At the ML-r²SCAN level, the Sr-Cu-Zn compound SrCuZn3 [Cmcm, #63] shows a permittivity at 633 nm (ε1) of -17.
At the ML-r²SCAN level, the Mg-Pt-Zn compound Mg3Pt2Zn2 [Cmmm, #65] shows a permittivity at 633 nm (ε1) of -14.
According to ML-r²SCAN, FeCo3Pt2 [P2/c] has a permittivity at 633 nm (ε1) of -8.
According to ML-r²SCAN, the Ba-Ca-Ag-Pd compound BaCaAgPd [I-4m2, #119] has a permittivity at 633 nm (ε1) of -5.
At the ML-r²SCAN level, Ru5Al4Ge [P4/mmm] shows a permittivity at 633 nm (ε1) of 1.
According to ML-r²SCAN, the Zr-Co-Zn compound Zr2CoZn4 [Cmcm, #63] has a permittivity at 633 nm (ε1) of -2.
At the ML-r²SCAN level, scandium aluminum germanide (ScAl2Ge) [I4/mmm, #139] shows a permittivity at 633 nm (ε1) of 2.
According to ML-r²SCAN, the Sr-Pd-Li compound SrPdLi2 [Cmcm, #63] has a permittivity at 633 nm (ε1) of -8.
According to ML-r²SCAN, CaSc3Sn6Pd3PtAu2 [P63/mcm, #193] has a permittivity at 633 nm (ε1) of 0.
At the ML-r²SCAN level, the Ti-Cr-Rh-Zn compound TiCrRhZn [P4mm, #99] shows a permittivity at 633 nm (ε1) of 6.
According to ML-r²SCAN, the Y-Au-Zn compound Y2AuZn2 [Cmmm, #65] has a permittivity at 633 nm (ε1) of -7.
At the ML-r²SCAN level, Sc2Ti6Pd9Ru3Pt4 [P4mm, #99] shows a permittivity at 633 nm (ε1) of 8.
At the ML-r²SCAN level, the Ba-Mg compound BaMg7 [Fm-3m, #225] shows a permittivity at 633 nm (ε1) of -19.
At the ML-r2SCAN+rVV10 level, lanthanum yttrium telluride (La5YTe4) [I4/mmm, #139] shows a permittivity at 633 nm (ε1) of -1.
At the ML-r²SCAN level, Mg9Sc6Zn45SnPt [Pm-3m, #221] shows a permittivity at 633 nm (ε1) of -15.
According to ML-r²SCAN, lanthanum praseodymium bismuth oxide (LaPrBiO2) [Pm, #6] has a permittivity at 633 nm (ε1) of 4.